Output of a DFT surrogate

When B4 Ba1 Th3 [Cmmm, #65] is calculated with ML-DFT-r2SCAN, the resistivity at 300 K is 58 μΩ cm.
When La1 Sr2 Zn3 [P-4m2, #115] is calculated with ML-DFT-r2SCAN, the shear modulus is 20.1 GPa.
When the (01-11) surface of Mg5 O9 Zn4 [P-3m1, #164] is calculated with ML-r2SCAN+rVV10, the surface energy is 1.30 J/m².
When O2 Sn1 Sr1 [R-3m, #166] is calculated with ML-DFT-HSE06, the predicted band gap is 1.89 eV.
We ran ML-r2SCAN+U on Y2Mn3Sb3O14 [C2/m] and found that its mean electron mass is 1.99 electron masses.
When the H interstitial in Cu1 Pt2 S4 [P2/m, #10] (optimal growth conditions for forming the defect) is calculated with ML-r2SCAN with HSE06 band edges (remark: further charges may be stable), the formation energy with Fermi level in mid gap is 1.00 eV.
We ran ML-DFT-r2SCAN on a dilute Sn solute in Cu [Fm-3m] and found that its heat of solution from its element is 0.53 eV.
We ran ML-r2SCAN+rVV10 with HSE06 band edges on the SrO(110)–Zn(0001) interface and found that its electron barrier is 1.46 eV.
We ran ML-DFT-r2SCAN on Cr7 O47 Os7 Rb7 V2 [P-1, #2] and found that its hole mass is 7.0 m_e.
We ran ML-DFT-r2SCAN on BaNb15N20 [Cm] and found that its shear modulus is 97 GPa.
We ran ML-DFT-r2SCAN on C16 Sr1 Ta8 Ti7 [P-43m, #215] and found that its energy of formation is -0.68 eV per atom.
When Ga3 Na8 P6 Rb1 [Pnma, #62] is calculated with ML-DFT-r2SCAN, the mean electron mass is 0.46 electron masses.
We ran ML-DFT-r2SCAN on an OsV/SiO2 stack (remark: a learned potential made the glass; this method failed a lab check) and found that its effective work function is 4.16 eV.
When Ca4Ag3Sn [P-1] is calculated with ML-DFT-r2SCAN, the energy of formation is -0.41 eV per atom.
We ran ML-r2SCAN+rVV10 on Ag2ZnSiTe4 [I-42m] and found that its mean lattice thermal conductivity with one isotope of each element at 300 K by the Boltzmann equation in r2SCAN is 1.25 W/(m K).
When the (110) surface of CdAl6Ge2 [C2/m] is calculated with ML-r2SCAN+rVV10, the work function is 4.22 eV.